Machine-learning estimates, not calculations

CuZn(110)/CaWO4(112) stack | ML-estimated r2SCAN+rVV10 (remark: this method failed a lab check: a work of adhesion's change between two substrates) | work of separation (WoS) 0.55 J/m^2